1. Nb3Ge(110) contact on NdN(100): ML-r2SCAN+rVV10 with HSE06 band edges (remark: this method failed a lab check; 4f levels left out) Schottky barrier to the conduction band -0.43 eV
2. PbSe(100) covered by cubic GaN(100): ML-r2SCAN+rVV10 with HSE06 band edges valence band lineup (film measured from the substrate) -1.97 eV
3. Ge8Sb15Se67S10 glass (at.%): ML-r2SCAN (remark: a learned potential made the glass) static dielectric constant 12.9
4. MnNi5Zn2 (I4/mmm): ML-r2SCAN plasma frequency 4.53 eV
5. Ir(SH)S (R3m): ML-r2SCAN+rVV10 electron effective mass m* 0.55 m_e
6. Ca0.5Sr0.5TiO3/KNb0.5Ta0.5O3, (001) orientation, at the in-plane lattice constant of KNb0.75Sb0.25O3: an ML model of a dielectric-dependent hybrid + spin-orbit coupling (remark: this method failed a lab check) conduction band lineup (second layer measured from the first layer) -0.46 eV
7. a-AlYSrO<sub>x</sub>N<sub>y</sub> (Al:Y:Sr = 59:26:15, O:N = 80:20): ML-r2SCAN+rVV10 (remark: a learned potential made the glass) energy of formation -2.98 eV/atom
8. Ta27Ge38Se35 glass (at.%): ML-r2SCAN with HSE06's shift (remark: a learned potential made the glass; this method failed a lab check) predicted Eg (Tauc) 1.62 eV